Predictions of a model fitted to DFT:

germanium-antimony-selenium glass (28 at.% Ge, 7 at.% Sb and 65 at.% Se) by ML-r2SCAN+D3 (remark: a learned potential made the glass) -> formation energy -0.18 eV/atom
Mo, dilute Ti solute by ML-r2SCAN -> heat of solution from its element -0.98 eV
Mn2Sc9Y3Se2F6 (No. 166) by ML-PBEsol -> bulk modulus 84 GPa
Sr4GeI4 (No. 67) by ML-r2SCAN+rVV10 -> bulk modulus 20.1 GPa
Sc4N (Cmce), (010) surface by ML-r2SCAN -> work function 3.38 eV
BaGd2PdO5 (P4/mbm), (101) surface, from the bulk band edges by ML-r2SCAN -> ionization energy 4.28 eV
Ga2Zn3Ca9P10 (No. 120), Ge replacing P by an ML model of the study of a defect (r2SCAN+rVV10, against HSE06's band edges) (remark: further charges may be stable) -> defect's formation energy in mid-gap, under the growth that favours it 0.64 eV
amorphous Ge64Pt36 oxide by ML-HSE06 (remark: a learned potential made the glass) -> predicted gap with tail states 4.18 eV
Sr11InP9 (Iba2) by ML-r2SCAN+rVV10 -> bulk modulus 47.5 GPa
GaCuSr2O3S (No. 129), Y replacing Sr by ML-r2SCAN with HSE06 band edges (remark: further charges may be stable) -> transition level above valence band (+1/0) 2.01 eV
film of a-Al2Mg2O5 on GaAs by ML-r2SCAN with hybrid band edges (remark: a learned potential made the glass; this method failed a lab check) -> electron barrier 1.92 eV
NdP3O9 (No. 147) by ML-HSE06 (remark: 4f levels left out) -> predicted band gap 7.53 eV
Cu4VTi (No. 47) by ML-r2SCAN -> phonon-limited resistivity at 300 K 26.8 μΩ cm
Hf4Zr3N (C2) by ML-HSE06 -> predicted band gap 0.00 eV
Ni13Sn2 (P-1) by ML-r2SCAN -> predicted band gap 0.00 eV
Mo(110)/Ta-terminated TaN(10−12) (tungsten carbide type) interface by ML-r2SCAN+rVV10 (remark: this method failed a lab check) -> work of separation 4.56 J/m²
Pd5MnP (No. 123), (001)-oriented surface by ML-RPBE -> adsorption energy of N by RPBE 0.32 eV
AlLi4SbO6 (No. 5) by ML-r2SCANh -> formation energy -2.37 eV/atom
Si0.125Ge0.875/Si0.28125Ge0.71875 on MgS(110) by ML-HSE06 + spin-orbit coupling (remark: this method failed a lab check) -> hole barrier from the first layer into the second 0.14 eV
ML PdSe2 contacted by PdBi2 by ML-r2SCAN+rVV10 with HSE06 band edges (remark: this method failed a lab check) -> electron barrier 0.62 eV
ML α-In2Se3 (octahedral In down) contacted by IrTe2 by ML-r2SCAN+rVV10 -> unrelaxed work of separation 0.33 J/m²
In2Ge3O3N4 (P-421m), (100) surface by ML-r2SCAN -> surface energy 1.57 J/m2
CaSiRh (No. 189) by ML-r2SCAN -> formation energy -0.79 eV/atom
amorphous Si15P4Se46Te35 by an ML model of a learned potential -> density 4.26 g/cm³
Rb2KScF6 (P21/c) by ML-r2SCAN -> static dielectric constant 7.6
CuZrSr2Ge2O9 (No. 15) by ML-r2SCAN -> shear modulus 45.7 GPa
Rb2Al4SnTe8 (C2) by ML-r2SCAN -> mean electron effective mass 0.76 m_e
V on 4H-SiC(0001) by ML-r2SCAN with HSE06 band edges (remark: this method failed a lab check) -> electron barrier 1.02 eV
Pt2Pd2Sr (No. 129) by ML-r2SCAN -> plasma frequency 3.64 eV
AgAlSiO4 (R3c) by ML-r2SCAN -> electronic permittivity 2.44
amorphous Hf84B16 oxide by ML-r2SCAN+rVV10 (remark: a learned potential made the glass) -> Young's modulus 140 GPa
Zr (P6/mmm), dilute Al solute by ML-r2SCAN -> heat of solution from its element -0.75 eV